Neural-network predictions for real and hypothetical materials (not first-principles results):

* orthorhombic BaRuSn2 (space group Cmcm): ML-DFT-r2SCAN width of hyperbolic range 0.000 eV
* tetragonal Ti2Nb2Zn (space group I4/mmm): ML-DFT-r2SCAN width of hyperbolic range 0.000 eV
* AgSc5Zn6 (space group I4mm): ML-DFT-r2SCAN width of hyperbolic range 0.000 eV
* rhombohedral Sr2Fe2Zn (space group R-3m): ML-r2SCAN+rVV10 width of hyperbolic range 0.000 eV
* orthorhombic Ca2Ag3Sn (space group Pmc21): ML-DFT-r2SCAN width of hyperbolic range 0.000 eV
* orthorhombic Ir2Si3 (space group Pmma): ML-DFT-r2SCAN width of hyperbolic range 0.112 eV
* hexagonal YNi6Ga4 (space group P-6m2): ML-DFT-r2SCAN width of hyperbolic range 0.000 eV
* tetragonal NiAu2Ag4 (space group I4/mmm): ML-DFT-r2SCAN width of hyperbolic range 0.000 eV